# Neural-network predictions for materials that may not exist (not calculations)

amorphous (GeO2)0.889(Al2O3)0.111 was studied in ML-DFT (r2SCAN) (remark: a learned potential made the glass), where its static dielectric constant ε_0 equals 6.26.
Within ML-DFT (r2SCAN), amorphous Fe61Co13Al12B14 (remark: a learned potential made the glass) is found to have an energy of formation from the elements of -0.02 eV per atom.
CsInAs4 (space group C2) was studied in ML-DFT (r2SCAN), where its static dielectric constant equals 10.9.
SmAlO3 (space group P-1) was studied in ML-hybrid DFT (HSE06), where its ε_inf equals 3.29.
Within ML-hybrid DFT (HSE06), Sr3Ca6Mg2W3O20 (space group P2/c) is found to have an ε_inf of 3.79.
Within ML-hybrid DFT (HSE06), the (10-14) surface of BaCa2V2O8 (space group R-3) (from the bulk band edges) is found to have a VBM depth below vacuum of 8.11 eV.
Within ML-r²SCAN with hybrid band edges, amorphous Hf0.8Zr0.2O2 deposited on 1L-MoTe2 (remark: a learned potential made the glass; this method failed a lab check) is found to have an electron barrier height of 1.66 eV.
La2CuSb3 (space group P-4m2) was studied in ML-r²SCAN+rVV10, where its ΔE_f equals -0.99 eV per atom.